These calculated values have been blurred a little, so none is exact.

Approximate DFT-r2SCAN predicts the lowest obtained energy ΔE_min at 4.7 Å defect spacing and charge +3, measured from the closest-pair configuration for F on O's site next to Ti on Mg's site in MgO (Fm-3m) to be about -0.47 eV.
At the approximate DFT-r2SCAN level, the lowest obtained energy ΔE_min at 4.45 Å defect spacing and charge +2, measured from the closest-pair configuration for a fluorine dopant on an oxygen site complexed with a fluorine dopant on an oxygen site in rutile TiO2 (remark: sensitive to the host's soft mode) is 0.22 eV.
Note on Ge on Al's site next to O on N's site in wurtzite AlN (P63mc): lowest obtained energy ΔE_min at 3.08 Å defect spacing and charge +2, measured from the closest-pair configuration with approximate DFT-r2SCAN is about -0.4 eV.
The approximate DFT-r2SCAN prediction for the lowest obtained energy ΔE_min at 4.67 Å defect spacing and charge -2, measured from the closest-pair configuration of a vacancy of O next to a vacancy of Sn in rutile SnO2 (P42/mnm) (remark: v_O–v_Sn can rearrange into a lower defect) is 1.2 eV.
The lowest obtained energy ΔE_min at 3.68 Å defect spacing and charge +3, measured from the closest-pair configuration for a zirconium dopant on a lanthanum site complexed with an oxygen vacancy in hexagonal La2O3, according to approximate DFT-r2SCAN, is about 1.0 eV.
Approximate DFT-r2SCAN predicts the lowest obtained energy ΔE_min at 4.81 Å defect spacing and charge 0, measured from the closest-pair configuration for a fluorine dopant on an oxygen site complexed with an yttrium dopant on a zirconium site in monoclinic ZrO2 to be 0.20 eV.
Approximate DFT-r2SCAN lowest obtained energy ΔE_min at 3.73 Å defect spacing and charge 0, measured from the closest-pair configuration for an arsenic dopant on a nitrogen site complexed with a scandium dopant on a gallium site in wurtzite GaN (P63mc, No. 186): about -0.20 eV.
The approximate DFT-r2SCAN data give the lowest obtained energy ΔE_min at 3.61 Å defect spacing and charge +1, measured from the closest-pair configuration for a fluorine dopant on an oxygen site complexed with a hafnium dopant on a zirconium site in monoclinic ZrO2 as -0.13 eV.
Note on C on O's site next to Ta on Hf's site in HfO2 (Pca21): lowest obtained energy ΔE_min at 4.18 Å defect spacing and charge -1, measured from the closest-pair configuration with approximate DFT-r2SCAN is about 0.94 eV.
The approximate DFT-r2SCAN lowest obtained energy ΔE_min at 4.18 Å defect spacing and charge -1, measured from the closest-pair configuration for a carbon dopant on an oxygen site complexed with a tantalum dopant on a hafnium site in HfO2 (Pca21, No. 29) is about 1.0 eV.
As for Al on Si's site next to Sn on Si's site in diamond cubic Si (Fd-3m), the lowest obtained energy ΔE_min at 5.45 Å defect spacing and charge -1, measured from the closest-pair configuration with approximate DFT-r2SCAN comes out at about -0.1 eV.
Within approximate DFT-r2SCAN, the lowest obtained energy ΔE_min at 3.73 Å defect spacing and charge +2, measured from the closest-pair configuration for a calcium dopant on a gallium site complexed with a nitrogen vacancy in wurtzite GaN (P63mc, No. 186) comes to 1.3 eV.
For In on Ge's site next to Sb on Ge's site in diamond-cubic Ge (Fd-3m), the approximate DFT-r2SCAN lowest obtained energy ΔE_min at 5.68 Å defect spacing and charge 0, measured from the closest-pair configuration is 0.37 eV.
For the lowest obtained energy ΔE_min at 3.85 Å defect spacing and charge -1, measured from the closest-pair configuration of C on Si's site next to Ga on Si's site in diamond cubic Si (Fd-3m), approximate DFT-r2SCAN yields about 0.33 eV.
According to approximate DFT-r2SCAN, the lowest obtained energy ΔE_min at 4.54 Å defect spacing and charge +1, measured from the closest-pair configuration for an aluminum dopant on a gallium site complexed with an oxygen dopant on a nitrogen site in wurtzite GaN equals about -0.10 eV.
When F on O's site next to Hf on Al's site in alpha-Al2O3 (R-3c) is treated with approximate DFT-r2SCAN, the lowest obtained energy ΔE_min at 3.86 Å defect spacing and charge +2, measured from the closest-pair configuration is about -0.15 eV.
